* ScRuPdZn (space group Pmmm), (0 0 1) surface plane: ML-RPBE RPBE ΔE_ads(*H) -0.5 eV
* NaHfO(PO₄) (space group P1): ML-HSE06 εs 11
* C₈H₉ClO₂ (space group Pbam), (0 4 1) surface plane, from the bulk band edges: ML-HSE06 ionization energy 6.3 eV
* Ge(110) with a CaZrO₃(001) overlayer: ML-r2SCAN+rVV10 (remark: this method failed a lab check) work per unit area to separate the interface into two free surfaces 1.3 J/m^2